Neural-network predictions for known or invented materials

Compound, Space group, Case, Method, Remark, Result
Hf3Al–a-HfSiO4 interface, -, -, ML-r²SCAN, a learned potential made the glass, unrelaxed work of separation 2.54 J/m^2
PdZn on H-terminated diamond(001), -, -, ML-r²SCAN with HSE06 band edges, this method failed a lab check, n-type Schottky barrier height 4.91 eV
Bi2Mg4O9, P-3c1, Li on Mg's site, ML-r²SCAN with HSE06 band edges, further charges may be stable, (0/-) defect level above the top of the valence band 1.16 eV
ScNiSi on 3C-SiC (100), -, -, ML-r²SCAN with HSE06 band edges, this method failed a lab check, n-type Schottky barrier height 0.38 eV
Be2In2O5, P-1, "(110) surface, from the bulk band edges", ML-r²SCAN, -, VBM depth below vacuum 6.57 eV
BiFeO3 (11-20) grown on Si3Ge (210) [diamond structure (310)], -, -, ML-r²SCAN+rVV10, this method failed a lab check, work of separation 2.38 J/m^2
GaMnFe2, "F-43m, #216", -, ML-r²SCAN, -, plasma frequency ωp 5.65 eV
Be2SeS, "P-4m2, #115", -, ML-r²SCAN, -, formation energy from the elements -1.07 eV/atom